Q: What does ML-r2SCAN with hybrid band edges give for amorphous Si0.7P0.3O2.15 on GaN (remark: a learned potential made the glass; this method failed a lab check)?
A: The conduction band step from GaN to Si₀.₇P₀.₃O₂.₁₅ is 4.22 eV.

Q: What does ML-r2SCAN with hybrid band edges give for a film of amorphous In₀.₈Ge₀.₂O₁.₆ on 4H-SiC (remark: a learned potential made the glass; this method failed a lab check)?
A: The conduction band step from 4H-SiC to In₀.₈Ge₀.₂O₁.₆ is -1.85 eV.

Q: What does ML-r2SCAN with hybrid band edges give for a film of amorphous Ba₀.₆Zr₀.₄O₁.₄ on Si (remark: a learned potential made the glass; this method failed a lab check)?
A: The conduction band step from Si to Ba₀.₆Zr₀.₄O₁.₄ is 1.34 eV.

Task: estimate the ML-r2SCAN with hybrid band edges result for a film of amorphous Ho₂O₃ on GaN (remark: a learned potential made the glass; this method failed a lab check; 4f levels left out).
Answer: conduction band step from GaN to Ho₂O₃ 1.23 eV

Task: estimate the ML-r2SCAN with hybrid band edges result for a film of amorphous Tm₀.₉Sr₀.₁O₁.₄₅ on GaN (remark: a learned potential made the glass; this method failed a lab check; 4f levels left out).
Answer: conduction band step from GaN to Tm₀.₉Sr₀.₁O₁.₄₅ 1.47 eV

Task: estimate the ML-r2SCAN with hybrid band edges result for a film of amorphous Al₀.₇Zn₀.₃O₀.₉₈N₀.₂₅ on GaN (remark: a learned potential made the glass; this method failed a lab check).
Answer: conduction band step from GaN to Al₀.₇Zn₀.₃O₀.₉₈N₀.₂₅ 1.32 eV

Q: What does ML-r2SCAN with hybrid band edges give for amorphous Nb0.8Tb0.2O2.3 on 4H-SiC (remark: a learned potential made the glass; this method failed a lab check; 4f levels left out)?
A: The conduction band step from 4H-SiC to Nb₀.₈Tb₀.₂O₂.₃ is -0.22 eV.

Q: What does ML-r2SCAN with hybrid band edges give for a film of amorphous AlO₁.₂₉N₀.₁₄ on Si (remark: a learned potential made the glass; this method failed a lab check)?
A: The conduction band step from Si to Al₁O₁.₂₉N₀.₁₄ is 1.41 eV.

Q: What does ML-r2SCAN with hybrid band edges give for a film of amorphous Nb₀.₉Dy₀.₁O₁.₇₅N₀.₄₄ on InAlAs₂ (remark: a learned potential made the glass; this method failed a lab check; 4f levels left out)?
A: The conduction band step from InAlAs₂ to Nb₀.₉Dy₀.₁O₁.₇₅N₀.₄₄ is 0.14 eV.

Task: estimate the ML-r2SCAN with hybrid band edges result for a film of amorphous SiO₁.₇₁N₀.₁₉ on Ga₂AsSb (remark: a learned potential made the glass; this method failed a lab check).
Answer: conduction band step from Ga₂AsSb to Si₁O₁.₇₁N₀.₁₉ 4.02 eV

Task: estimate the ML-r2SCAN with hybrid band edges result for a film of amorphous Nb₀.₅Sc₀.₅O₁.₂₂N₀.₅₂ on 1L MoSe₂ (remark: a learned potential made the glass; this method failed a lab check).
Answer: conduction band step from MoSe₂ to Nb₀.₅Sc₀.₅O₁.₂₂N₀.₅₂ 0.55 eV

Task: estimate the ML-r2SCAN with hybrid band edges result for amorphous PYO4 on 4H-SiC (remark: a learned potential made the glass; this method failed a lab check).
Answer: conduction band step from 4H-SiC to PYO₄ 2.56 eV

Task: estimate the ML-r2SCAN with hybrid band edges result for amorphous Ti0.7Ho0.3O1.85 on Ge (remark: a learned potential made the glass; this method failed a lab check; 4f levels left out).
Answer: conduction band step from Ge to Ti₀.₇Ho₀.₃O₁.₈₅ 1.50 eV

Task: estimate the ML-r2SCAN with hybrid band edges result for a film of amorphous Hf₀.₉Ba₀.₁O₁.₉ on 4H-SiC (remark: a learned potential made the glass; this method failed a lab check).
Answer: conduction band step from 4H-SiC to Hf₀.₉Ba₀.₁O₁.₉ 0.84 eV

Q: What does ML-r2SCAN with hybrid band edges give for a film of amorphous B₂Hf₂O₇ on Si (remark: a learned potential made the glass; this method failed a lab check)?
A: The conduction band step from Si to B₂Hf₂O₇ is 1.95 eV.

Q: What does ML-r2SCAN with hybrid band edges give for amorphous CaHfO3 on monolayer MoSe2 (remark: a learned potential made the glass; this method failed a lab check)?
A: The conduction band step from MoSe₂ to CaHfO₃ is 2.98 eV.

Q: What does ML-r2SCAN with hybrid band edges give for a film of amorphous Zr₀.₈Sm₀.₂O₁.₉ on 1L MoS₂ (remark: a learned potential made the glass; this method failed a lab check; 4f levels left out)?
A: The conduction band step from MoS₂ to Zr₀.₈Sm₀.₂O₁.₉ is 2.33 eV.

Task: estimate the ML-r2SCAN with hybrid band edges result for a film of amorphous Ga₀.₉La₀.₁O₁.₅ on Ga₂AsSb (remark: a learned potential made the glass; this method failed a lab check).
Answer: conduction band step from Ga₂AsSb to Ga₀.₉La₀.₁O₁.₅ 0.58 eV

Task: estimate the ML-r2SCAN with hybrid band edges result for a film of amorphous Tb₂O₃ on InAlAs₂ (remark: a learned potential made the glass; this method failed a lab check; 4f levels left out).
Answer: conduction band step from InAlAs₂ to Tb₂O₃ 1.47 eV

Q: What does ML-r2SCAN with hybrid band edges give for a film of amorphous Zr₀.₈Ca₀.₂O₁.₈ on 1L WS₂ (remark: a learned potential made the glass; this method failed a lab check)?
A: The conduction band step from WS₂ to Zr₀.₈Ca₀.₂O₁.₈ is 2.10 eV.

Task: estimate the ML-r2SCAN with hybrid band edges result for amorphous B0.7Nd0.3O1.5 on monolayer WSe2 (remark: a learned potential made the glass; this method failed a lab check; 4f levels left out).
Answer: conduction band step from WSe₂ to B₀.₇Nd₀.₃O₁.₅ 2.47 eV

Task: estimate the ML-r2SCAN with hybrid band edges result for a film of amorphous Al₀.₆Ta₀.₄O₁.₉ on Si (remark: a learned potential made the glass; this method failed a lab check).
Answer: conduction band step from Si to Al₀.₆Ta₀.₄O₁.₉ 1.02 eV

Q: What does ML-r2SCAN with hybrid band edges give for a film of amorphous B₂O₃ on Ge₇Sn (remark: a learned potential made the glass; this method failed a lab check)?
A: The conduction band step from Ge₇Sn to B₂O₃ is 4.95 eV.

Task: estimate the ML-r2SCAN with hybrid band edges result for a film of amorphous Nb₀.₆Si₀.₄O₂.₃ on 1L MoS₂ (remark: a learned potential made the glass; this method failed a lab check).
Answer: conduction band step from MoS₂ to Nb₀.₆Si₀.₄O₂.₃ 0.67 eV